Surrogate-model predictions

Formula	Case	Theory	Binding energy of the pair in charge state -1 [eV]
bulk hexagonal BN	La_B-Zn_B pair	ML-HSE06	0.32